Estimated by a model fitted to DFT

* HfZrO4 (space group Pc), P on Hf's site next to Zn on Hf's site, an ordered alloy: surrogate HSE06 Eb (> 0 is attractive) for P_Hf¹⁺ + Zn_Hf²⁻ ⇌ (P_Hf–Zn_Hf)¹⁻ 0.88 eV
* zincblende zinc telluride, (In_Zn–Nb_Zn) defect complex: estimated HSE06 Eb (> 0 is attractive) for In_Zn¹⁺ + Nb_Zn¹⁻ ⇌ (In_Zn–Nb_Zn)⁰ 0.39 eV